rhombohedral Sc3O3(PO4) [#160], scandium vacancy migration, ion charge: 3, path: the easiest by ML-HSE06 on a learned potential's paths -> activation barrier for hopping 1.57 eV